| Crystal | Symmetry | Functional | Bulk modulus [GPa] |
|---|---|---|---|
| Na$_{2}$LiMgB$_{6}$C$_{6}$ | Cm, monoclinic | ML-r2SCAN | 132 |